Estimates for ideal, clean interfaces

ML-r2SCAN+rVV10 gives P4/mmm MnPd(001) on top of I4/mcm Ni₂B(101) a work of separation of 3.95 J/m².

ML-r2SCAN+rVV10 predicts that I4/mmm TiAl₃(101) on top of P2₁/c La₂SiO₅(10-1) (remark: this method failed a lab check: work of separation) has a work of separation of 1.43 J/m².

ML-r2SCAN+rVV10 gives Pm-3m HoHg(100) on I4mm BaSrTi2O6(110) [perovskite (100)] (remark: this method failed a lab check: work of separation) a work of separation of 2.89 J/m².

ML-r2SCAN+rVV10 predicts that I4/m Ga₂Te₅(121) on top of I4/mmm Nd₂O₂Te(103) has a work of separation of 0.68 J/m².

ML-r2SCAN+rVV10 gives R-3m LiPb(11-20) on Pm-3m Sr3SnO(100) a work of separation of 1.16 J/m².

ML-r2SCAN+rVV10 gives Pm-3m TbMg(100) on top of P6/mmm ThIr₅(10-10) a work of separation of 4.14 J/m².

ML-r2SCAN+rVV10 gives I41/amd YSi2(001) on F-43m BN(100) (remark: this method failed a lab check: work of separation) a work of separation of 2.06 J/m².

ML-r2SCAN+rVV10 predicts that Pm-3m YMg(110) on top of P-62m Pt₂Ge(10-10) has a work of separation of 3.87 J/m².

ML-r2SCAN+rVV10 gives P4/mmm BaNb7O9(001) on I-42d CuInTe2(110) (remark: this method failed a lab check: work of separation) a work of separation of 0.68 J/m².

ML-r2SCAN+rVV10 gives Sr(111) on a ZrC(001) substrate (remark: this method has passed no lab check, and failed one on pairs that react) a work of separation of 1.24 J/m².

ML-r2SCAN+rVV10 predicts that Al3Sc(111) on BaO-ended BaZrO3(001) (cubic perovskite structure) (remark: this method failed a lab check: a work of adhesion's change between two substrates) has a work of separation of 0.84 J/m².

ML-r2SCAN+rVV10 gives P4/nmm AgLaOS(102) on top of F-43m GaAs(100) a work of separation of 1.14 J/m².